Estimates, from a fitted model

For each compound: ML-estimated band gap [electronvolts]; ML-estimated bulk modulus [GPa]
AlCdInSe$_4$: 2.4, 37.6
BeO$_{0.25}$S$_{0.75}$: 4.5, 117
FeAs$_6$I$_4$O$_8$: 2.2, 22.7
CdAgSbS$_4$ (Pna2$_1$, No. 33): 1.9, 34.1
Na$_2$Pb$_3$C$_3$O$_9$F$_2$: 4.3, 57
Eu1 O6 Sr2 Ta1 (#12): 3.6, 135
Li$_{0.8}$Na$_{0.2}$BaSb: 1.0, 31.1
TlSb$_3$As$_2$Se$_4$: 0.78, 33.7
Mg$_3$Se$_4$: 2.1, 46.0
Cs2GdBr6: 3.9, 12.8
Fe$_{0.846}$Bi$_{0.094}$O (Fm$\bar{3}$m, No. 225): 0.9, 152
Mg$_2$CO$_4$: 7.4, 110
SnAsHO$_5$: 4.2, 69
Na$_{0.19}$Cu$_{0.81}$In$_5$S$_8$: 1.6, 63
Sr$_5$Al$_2$Ga$_3$Si$_3$H$_{13}$: 1.5, 45.4
Al$_{0.05}$Y$_{0.95}$CuTe$_2$ (P$\bar{3}$m1, No. 164): 0.9, 44.5
Co$_{0.2}$Ni$_{0.8}$Ta$_2$O$_6$: 3.4, 217
CsNbS$_3$: 1.3, 21.8
HgInGaS$_4$: 2.6, 42.5
Ge$_{0.45}$Sn$_{0.55}$S: 1.3, 38.9
Li$_{1.8}$Tl$_{0.2}$GeSe$_3$: 2.0, 30.3
AlV(SO4)2: 2.9, 30.7
K0.3Na0.7GdSe2: 3.0, 38.7
K$_{0.92}$Cs$_{0.08}$Br: 7.1, 14.9